# Output of a DFT surrogate for materials that may not exist

Crystal	Symmetry	Case	Method	Remark	Result
indium aluminum oxide (InAlO3)	P6_3/mmc	Ti_Al center	ML-HSE06	further charges may be stable	ε(+/0) − Ev 3.3 eV
Al-Cu-Fe compound Al3Cu4Fe	R-3m	-	ML-r2SCAN	-	ΔEf -0.2 eV per atom
Sm2Ti2O5S2	I4/mmm	Ca_Ti center, in the growth that favours it most	ML-r2SCAN with HSE06 band edges	further charges may be stable	defect formation enthalpy with the Fermi energy at midgap 2.1 eV
ZnS0.4375Se0.5625/AlAs0.875P0.125 on GaAs(001)	-	-	ML-HSE06 + SOC	this method failed a lab check	Ec(second layer) - Ec(first layer) 0.1 eV
a-Si0.77Ca0.15Zr0.08O0.83N0.68	-	-	ML-r2SCAN+rVV10	a learned potential made the glass	formation energy -2.2 eV per atom
Ti4SiC2	P63/mmc	(10-10) surface	ML-r2SCAN	-	surface energy σ 2.1 J m-2
VCd9Sb3Br3Cl9	P-1	-	ML-HSE06	-	estimated bandgap 1.6 eV
ZnGaAsS	R3m	N on As's site	ML-r2SCAN with HSE06 band edges	further charges may be stable	acceptor ionization energy (0/−) 1.8 eV
Pd-In-Co compound Pd3In8Co	P422	(112) surface	ML-r2SCAN	-	surface energy σ 0.9 J m-2
AlAs0.5625Sb0.4375/In0.3125Ga0.6875As0.125P0.875 on GaAs(001)	-	-	ML-HSE06 + SOC	this method failed a lab check	Ec(second layer) - Ec(first layer) 0.2 eV
BaZrxTi1−xO3 (x = 0.25)/BaZrxHf1−xO3 (x = 0.75) heterojunction on a (001) KTa0.25Nb0.75O3 substrate	-	-	an ML model of a dielectric-dependent hybrid + SOC	this method failed a lab check	Ev(first layer) - Ev(second layer) 0.4 eV
MgCdSi2As4	I-4	Li_Cd center	an ML model of the study of a defect (r2SCAN, against HSE06's band edges, with one trapped carrier's self-interaction removed)	further charges may be stable	defect formation energy E_f (EF at midgap, most favorable chemical potentials) 0.2 eV
LaScxIn1−xO3 (x = 0.25)/SrxPb1−xZrO3 (x = 0.5) heterojunction on a (001) Sr0.5Pb0.5HfO3 substrate	-	-	an ML model of a dielectric-dependent hybrid + SOC	this method failed a lab check	Ec(second layer) - Ec(first layer) -0.5 eV
Ir-Pd-Ga compound IrPdGa	Pnma	(210) surface	ML-RPBE	-	RPBE-calculated carbon adsorption energy ΔE_C* 2.0 eV
Cs2Zn3SnP4	Ibam	Li on Zn's site, in the growth that favours it most	ML-r2SCAN with HSE06 band edges	further charges may be stable	defect formation enthalpy with the Fermi energy at midgap 0.1 eV
ZrNCl monolayer supported on TaSe2	-	-	ML-r2SCAN+rVV10	-	energy per unit area to separate the interface into unrelaxed slabs 0.2 J m-2
film of Au(111) [Fm-3m] on Ca2SnO4(101) [Pbam]	-	-	ML-r2SCAN+rVV10	this method failed a lab check	work per unit area to separate the interface into two free surfaces 0.9 J m-2
GaAs1−xSbx (x = 0.5625)/Zn0.375Cd0.25Mg0.375S0.125Se0.875 heterojunction on a (001) GaSb substrate	-	-	ML-HSE06 + SOC	this method failed a lab check	Ec(second layer) - Ec(first layer) 0.3 eV
NaGe3SbTe5	C2/m	-	ML-r2SCAN and r2SCAN+rVV10	-	ε(0) 172
Ca-La-Al compound Ca2LaAl	P4mm	(001) surface	ML-r2SCAN	-	vacuum work function 2.8 eV
AlGaSb2(001) with a ScPd3 overlayer	-	-	ML-r2SCAN with HSE06 band edges	this method failed a lab check	Schottky barrier Φn 0.4 eV
Ca-Ag-Pd compound CaAg2Pd	Pnma	-	ML-r2SCAN	-	ΔEf -0.4 eV per atom
PbSnPoTe	R3m	-	ML-r2SCAN+rVV10	-	modulus of rigidity 23 GPa
crystalline SiC electrode on a-HfO2	-	-	ML-r2SCAN	a learned potential made the glass; this method failed a lab check	effective work function (EWF) 3.9 eV